Rough figures, taken from calculations and perturbed at random

monoclinic HfO2 (P21/c), complex of Ca at a Hf site and a Nb_Hf substitution by approximate HSE06 → charge-conserving binding energy for Ca_Hf(-2) + Nb_Hf(-1) → Ca_Hf–Nb_Hf(-3) -0.28 eV